Estimates, from a fitted model

For each compound: ML-estimated room-temperature thermal conductivity [W/(cm K)]; ML-estimated Debye temperature [K]
Ca2Sn4Ge3, 0.205 232
MgFBaBiS3, 0.0081 251
CaSn(BiO4)F, 0.0185 370
RbYRe3O8 (P3m1), 0.0340 401
ZnAs2F12, 0.0172 235
NiP2Se6 (C2), 0.0362 178
Li3Ag11Te5Se10, 0.00443 146
NiCl, 0.131 226
Cu0.495InLi0.4Rb0.055Te2, 0.0162 180
MgTeO3, 0.0233 383
Sr4LaGa3O10, 0.0169 400
Zr0.77Y0.23O1.926, 0.0221 556
Sb0.4Ta4.37Te4, 0.0197 180
Eu3Sc5O12, 0.0490 508
Rb6Li11TlP6O19, 0.0118 335
In3Cu4Se8, 0.0280 206
BaGa2GeO6, 0.0266 428
CdIn4Se7, 0.0150 182
Ba4YB3O10, 0.0162 348
Ag9Se5Tl, 0.00194 145
Si3Ga4, 0.0451 374
K9AlTe6, 0.0072 151
YMnGe2CO4, 0.0263 366
RbKI2, 0.0154 115
Re3In3P7, 0.071 313
YNiP, 0.152 389
Er6Ni2Ge7O25, 0.0305 451
Bi3Rh5O12, 0.0434 339
Cs4Cd2Sb2Te7, 0.00413 113
CuLuSe2 (Pnma), 0.0154 214
HoMoP, 0.106 351
Dy2O5Si, 0.0328 427